Estimated by a model fitted to DFT

surrogate HSE06 run on cubic Y2O3 [Ia-3], single In atom replacing Y and Na at an interstitial site on neighbouring sites (remark: shallow levels aren't counted) finished: +1/-1 level relative to the VBM = 4.89 eV